| crystal | symmetry | system | theory | ionization potential (IP) [eV] |
|---|---|---|---|---|
| monoclinic Ba2 O7 Sn2 Sr1 | C2/c, monoclinic | (110) surface, from the bulk band edges | ML-hybrid DFT (HSE06) | 6.33 |